Estimated by a model fitted to DFT

Within estimated HSE06 hybrid DFT, the sodium–vacancy complex (Na<sub>Hf</sub>–V<sub>O</sub>) in HfO<sub>2</sub> (Pca2<sub>1</sub>) (remark: shallow levels aren't counted) is found to have a double donor level (2+/+) above E<sub>v</sub> of 0.6 eV.